{"formula": "TiSbTe4", "sg": "#143", "xc": "ML-r2SCAN+rVV10", "states at Fermi level [per eV per atom]": 0.397}